Surrogate-model predictions

{"formula": "TiO2", "case": "+6 state of mobile interstitial Te, anatase", "xc": "estimated HSE06", "migration barrier [eV]": 2.54}
{"formula": "Al2O3", "case": "Te_O-V_O pair in charge state 0, θ-phase", "xc": "surrogate r2SCAN", "energy barrier for diffusion (excluding formation) [eV]": 4.34}
{"formula": "ZrO2", "sg": "P21/c", "case": "Cl in interstitial configuration [+3], monoclinic", "xc": "ML-predicted r2SCAN", "migration barrier [eV]": 2.1}
{"formula": "Y2O3", "sg": "Ia-3", "case": "B migration by the interstitial mechanism, bixbyite, charge +1", "xc": "estimated r2SCAN", "migration energy [eV]": 1.68}
{"formula": "zinc-blende GaSb", "case": "interstitial W atom [+2]", "xc": "surrogate r2SCAN", "migration energy [eV]": 1.18}
{"formula": "In0.5Ga0.5As, with In and Ga in alternate (001) planes (the real alloy is mostly random)", "case": "Ru atom at an interstitial site with charge +4", "xc": "surrogate HSE06", "migration barrier [eV]": 1.46}
{"formula": "SiC", "case": "Bi(C) diffusing via V(C), q = +1, 4H", "xc": "estimated r2SCAN", "diffusion barrier [eV]": 6.48}
{"formula": "SiGe", "sg": "F-43m", "case": "Cd_int in the 0 charge state, ordered zinc-blende", "xc": "ML-estimated HSE06", "migration enthalpy [eV]": 1.12}
{"formula": "bulk hexagonal BN", "case": "mobile interstitial Ba with charge +2", "xc": "ML-predicted r2SCAN", "migration barrier [eV]": 0.58}
{"formula": "ZnTe", "sg": "F-43m", "case": "vanadium migration by the interstitial mechanism, zinc-blende, charge +2", "xc": "surrogate r2SCAN", "migration barrier [eV]": 1.23}
{"formula": "rhombohedral YOF", "case": "interstitial N carrying total charge -1", "xc": "ML-estimated r2SCAN", "migration barrier [eV]": 1.4}
{"formula": "InP", "sg": "F-43m", "case": "N atom at an interstitial site with charge -3, zinc-blende", "xc": "ML-estimated r2SCAN", "migration energy [eV]": 1.6}